These calculated values have been blurred a little, so none is exact

aluminum arsenide, v_Al-mediated La_Al diffusion, charge state -3 by approximate r2SCAN => migration barrier (in all three dimensions) 2.27 eV
gallium nitride, C_Ga–F_i center by approximate HSE06 (remark: C_Ga–F_i can rearrange into a lower defect) => transition level above valence band (+1/0) 0.84 eV
diamond cubic Si (Fd-3m), S on Si's site next to Te on Si's site by approximate HSE06 => transition level above valence band (+2/+1) 1.2 eV
4H-silicon carbide, O_C–Ti_Si center by approximate HSE06 => binding energy (positive if they attract) (between neutral defects) 1.4 eV
anatase titanium dioxide, Mg_Ti–Y_Ti center by approximate HSE06 (remark: the host may rearrange around Mg_Ti–Y_Ti(0)) => binding energy (positive if they attract) (between neutral defects) 1.22 eV
β-silicon nitride (P63/m, no. 176), Mg_Si–Si_N center by approximate HSE06 => binding energy (positive if they attract) (Mg_Si(-2) + Si_N(+1) → Mg_Si–Si_N(-1)) 0.67 eV
carbon (Fd-3m, no. 227), hafnium diffusing interstitially, diamond-cubic, charge state 0 by approximate r2SCAN => migration barrier (in all three dimensions) 3.31 eV
tin dioxide (P42/mnm, no. 136), chlorine diffusing interstitially, rutile, charge state -1 by approximate r2SCAN => migration barrier (along [0 0 1]) 0.58 eV
ferroelectric orthorhombic hafnium oxide, H_i–H_i center by approximate HSE06 => binding energy (positive if they attract) (H_i(-1) + H_i(-1) → H_i–H_i(-2)) 0.4 eV
alpha-quartz silica, C_Si–Cu_i center by approximate HSE06 (remark: C_Si–Cu_i(-3) can rearrange into a lower defect; the host may rearrange around C_Si–Cu_i(-3); some electrons of C_Si–Cu_i(-3) may be the host's own; C_Si–Cu_i(-3) may not be converged; C_Si–Cu_i can rearrange into a lower defect; some electrons of C_Si(-2) may be the host's own; the host may rearrange around C_Si(-2); the host may rearrange around Cu_i(-1)) => binding energy (positive if they attract) (C_Si(-2) + Cu_i(-1) → C_Si–Cu_i(-3)) 2.48 eV
gallium arsenide, Ga_As–Li_i center by approximate HSE06 => binding energy (positive if they attract) (Fermi level at mid-gap) 0.54 eV
alpha-Al2O3 (R-3c), Zn on Al's site next to Zn on Al's site by approximate HSE06 => binding energy (positive if they attract) (Zn_Al(0) + Zn_Al(+1) → Zn_Al–Zn_Al(+1)) 0.37 eV
CuAu-I ordered InGaAs2 (P-4m2), Te on As's site next to Te on As's site, an ordered alloy by approximate HSE06 => binding energy (positive if they attract) (between neutral defects) -0.66 eV
rutile GeO2 (P42/mnm), Si on Ge's site next to a vacancy of Ge by approximate HSE06 (remark: Si_Ge–v_Ge(-4) may not be converged; Si_Ge–v_Ge can rearrange into a lower defect) => transition level above valence band (-3/-4) 1.94 eV
zirconium nitride (Fm-3m, no. 225), v_Zr-mediated Nb_Zr diffusion, rock-salt by approximate r2SCAN => migration barrier (in all three dimensions) 4.11 eV
lanthanum oxide (P-3m1, no. 164), v_La-mediated Y_La diffusion, hexagonal, charge state -3 by approximate r2SCAN => migration barrier (within the (0 0 1) plane) 1.89 eV
YAG (Ia-3d, no. 230), cobalt diffusing interstitially, garnet, charge state 0, unpaired electrons: 1 by approximate r2SCAN => migration barrier (in all three dimensions) 0.89 eV
β-gallium oxide (C2/m, no. 12), Li_Ga–S_O center by approximate HSE06 => transition level above valence band (0/-2) 2.96 eV
yttrium fluoride (Pnma, no. 62), nitrogen diffusing interstitially, orthorhombic, charge state -3 by approximate r2SCAN (remark: r2SCAN's barrier changed by +0.31 eV from the smaller supercell to the larger, so it may not be converged in the cell's size) => migration barrier (along [0 0 1]) 1.67 eV
Au (Fm-3m), He migration by the interstitial mechanism, fcc by approximate r2SCAN (remark: The final single points moved r2SCAN's barrier by -0.08 eV, so it depends on the k-points, or on which electronic state a run finds) => migration barrier (in all three dimensions) 0.4 eV
indium phosphide, beryllium diffusing interstitially, charge state +2 by approximate HSE06 => migration barrier (in all three dimensions) 0.84 eV
monoclinic zirconia, Ge_Zr–F_i center by approximate HSE06 (remark: Ge_Zr–F_i can rearrange into a lower defect; F_i can rearrange into a lower defect) => binding energy (positive if they attract) (Ge_Zr(0) + F_i(-1) → Ge_Zr–F_i(-1)) 0.47 eV
tungsten disulfide (P63/mmc, no. 194), tantalum diffusing interstitially, bulk 2H, charge state 0, unpaired electrons: 5 by approximate r2SCAN (remark: If the spin changes on the way, to 1 unpaired electrons, the barrier in r2SCAN could be as low as 1.19 eV; If the spin changes on the way, to 1 unpaired electrons, the barrier in HSE06 could be as low as 1.63 eV; If the spin changes on the way, to 3 unpaired electrons, the barrier in r2SCAN could be as low as 1.25 eV; If the spin changes on the way, to 3 unpaired electrons, the barrier in HSE06 could be as low as 1.65 eV) => migration barrier (within the (0 0 1) plane) 1.61 eV
ordered Si0.5Ge0.5 (F-43m, no. 216), hafnium diffusing interstitially, ordered zinc-blende, charge state 0, unpaired electrons: 2 by approximate r2SCAN (remark: If the spin changes on the way, to 0 unpaired electrons, the barrier in HSE06 could be as low as 1.75 eV) => migration barrier (in all three dimensions) 1.94 eV
boron nitride (F-43m, no. 216), magnesium diffusing interstitially, zinc-blende, charge state +2 by approximate r2SCAN => migration barrier (in all three dimensions) 1.05 eV
fluorite calcium fluoride, v_Ca by approximate HSE06 (remark: the host may rearrange around v_Ca(+1); a lower state of v_Ca(+1) may be missing; the host may rearrange around v_Ca(0)) => transition level below conduction band (+1/0) 7.69 eV
ordered Hf0.5Zr0.5O2 (Pc, no. 7), Al_Zr–H_i center, alloy with ordered site occupancy by approximate HSE06 => transition level below conduction band (+1/0) 5.02 eV
aluminum nitride, Ge_Al–H_i center by approximate HSE06 => transition level above valence band (+2/0) 2.72 eV
germanium, S_Ge–H_i center by approximate HSE06 => binding energy (positive if they attract) (between neutral defects) 1.64 eV
BAs (F-43m), P migration by the interstitial mechanism, zinc-blende, charge +1 by approximate HSE06 => migration barrier (in all three dimensions) 1.27 eV
bixbyite indium oxide, Si_In–Zr_In center by approximate HSE06 => binding energy (positive if they attract) (Si_In(+1) + Zr_In(+1) → Si_In–Zr_In(+2)) 0.31 eV
zirconium silicate (I41/amd, no. 141), beryllium diffusing interstitially, zircon-type, charge state +2 by approximate r2SCAN => migration barrier (along [0 0 1]) 0.19 eV